Learned estimates of DFT results (not first-principles results):

Crystal  Space group  Functional  Ratio of bulk to shear moduli (K/G)
intermetallic NiPd₂Hf₆  C2/m  ML-DFT (r2SCAN)  2.67